C<sub>5</sub>H<sub>6</sub>S<sub>2</sub>O<sub>4</sub> (No. 15) | ML-r2SCAN+rVV10 shifted to the HSE06 gap | ideal solar cell efficiency for a 0.5 μm thick absorber with direct absorption only: 0 %
Cu2 Na3 O4 (No. 12) | ML-r2SCAN meta-GGA | Θ<sub>CW</sub>: 29 K